Q: What does ML-r2SCAN give for the (11-1) surface of Mg7Zn16SnS24 (space group Pm)?
A: The surface energy γ is 0.48 J/m^2.

Task: estimate the ML-r2SCAN+rVV10 result for NbRh3(100) [Pm-3m]/boron nitride (100) [F-43m] (remark: this method failed a lab check).
Answer: work of separation 4.50 J/m^2

Task: estimate the ML-r2SCAN+D3 result for Ge34Sb30S36 glass (at.%) (remark: a learned potential made the glass).
Answer: estimated Eg excluding tail states 1.23 eV

Q: What does ML-r2SCAN give for La20NiGe3Se12O4 (space group C2)?
A: The shear modulus G is 35.6 GPa.

Q: What does ML-r2SCAN+rVV10 give for amorphous C62Bi25P13 oxide (remark: a learned potential made the glass)?
A: The formation energy E_f is -1.91 eV per atom.

Task: estimate the ML-r2SCAN+D4 result for Re8Sc5B15O48 (space group Pbcm, No. 57).
Answer: shear modulus G 89 GPa

Task: estimate the ML-r2SCAN result for (MgO)0.711(Ga2O3)0.205(TiO2)0.084 glass (remark: a learned potential made the glass).
Answer: energy of formation -2.62 eV per atom

Q: What does ML-r2SCAN+rVV10 give for Bi2Mg2Sr (space group P-3m1, No. 164)?
A: The electron band mass is 0.246 m_0.

Task: estimate the ML-r2SCAN result for Cu2Ga3Zn2MgBa (space group I4/mmm, No. 139).
Answer: estimated bandgap energy 0.00 eV

Q: What does ML-r2SCAN with HSE06 band edges give for the MgCu2/silicon(111) contact (remark: this method failed a lab check)?
A: The n-type SBH is 0.51 eV.

Q: What does ML-HSE06 + spin-orbit coupling give for the junction between InAlAs (In content 68.75%) and In0.6875Al0.25Ga0.0625As0.9375P0.0625 (substrate: GaAs(001)) (remark: this method failed a lab check)?
A: The conduction band lineup (In0.6875Al0.25Ga0.0625As0.9375P0.0625 measured from In0.6875Al0.3125As) is -0.06 eV.

Q: What does ML-r2SCAN with HSE06 band edges give for Li replacing Mg in layered hexagonal MoMgN2 (remark: further charges may be stable)?
A: The (0/-) acceptor level above the valence band is 0.01 eV.